crystal  symmetry  method  conduction spin splitting coefficient α [eV Å]
orthorhombic HfSiGeTe6  Pnma  ML-r2SCAN + spin-orbit coupling  0.000
SnSi2Te6  C2/c  ML-r2SCAN + spin-orbit coupling  0.000
monoclinic BaGa2SiO6  C2/c  ML-r2SCAN + spin-orbit coupling  0.000
monoclinic Sr2TeS5  Cm  ML-r2SCAN + spin-orbit coupling  0.447
monoclinic BaBeV2O7  P2_1/c  ML-r2SCAN + spin-orbit coupling  0.000
triclinic RbB9H14  P-1  ML-r2SCAN + spin-orbit coupling  0.000
monoclinic Mg3Cd4Ge4Sb3P7  P2_1  ML-r2SCAN + spin-orbit coupling  0.178
Ga(ONa)3  R-3  ML-r2SCAN + spin-orbit coupling  0.000
Li3NbS4  P-43m  ML-r2SCAN + spin-orbit coupling  0.063
trigonal Na2SnF6  P-3m1  ML-r2SCAN + spin-orbit coupling  0.000
cubic KTl2AlF6  Fm-3m  ML-r2SCAN + spin-orbit coupling  0.000
rhombohedral LaRuH6  R-3m  ML-r2SCAN + spin-orbit coupling  0.000